Surrogate-model predictions

We ran ML-r2SCAN on Zr migration by the interstitial mechanism in GaAs (F-43m) (zinc-blende, charge +4) and found that its migration barrier is 2.11 eV.

We ran ML-predicted HSE06 on a F-for-C substitution complexed with a vanadium-for-C substitution in 4H-carborundum and found that its binding energy of the complex (neutral pair from neutral constituents, positive = bound) is 1.9 eV.

We ran ML-HSE06 on the O–Sc complex (OZr–ScHf) in ordered Hf₀.₅Zr₀.₅O₂ (Pc, monoclinic) (compositionally ordered alloy) and found that its binding energy of the complex (O_Zr (q = -1) + Sc_Hf (q = -1) → (O_Zr-Sc_Hf) (q = -2), positive = bound) is 0.22 eV.

When the Cu–O complex (Cuᵢ–Oᵢ) in β-gallium sesquioxide is calculated with surrogate HSE06, the binding energy of the complex (Cuᵢ (q = +1) + Oᵢ (q = -1) → (Cuᵢ-Oᵢ) (q = 0), positive = bound) is 1.25 eV.

When the N–Zr complex (NF–ZrCa) in calcium difluoride (Fm3̄m, cubic) is calculated with ML-HSE06, the binding energy of the complex (N_F (q = +1) + Zr_Ca (q = +2) → (N_F-Zr_Ca) (q = +3), positive = bound) is -0.54 eV.

We ran surrogate HSE06 on Nb on Hf's site next to interstitial Hf in monoclinic HfO2 (P21/c) and found that its binding energy of the complex (Nb_Hf (q = -1) + Hfᵢ (q = +1) → (Nb_Hf-Hfᵢ) (q = 0), positive = bound) is 1.34 eV.

When the vacancy–H complex (Vac_Si–Hᵢ) in quartz (silicon(IV) oxide) (P3₂21, trigonal) is calculated with ML-HSE06, the binding energy of the complex (neutral pair from neutral constituents, positive = bound) is 4.84 eV.

We ran surrogate HSE06 on the Mo–Be complex (Mo_Ti–Beᵢ) in anatase titanium(IV) oxide (I4₁/amd, tetragonal) and found that its binding energy of the complex (Mo_Ti (q = +2) + Beᵢ (q = +2) → (Mo_Ti-Beᵢ) (q = +4), positive = bound) is -0.35 eV.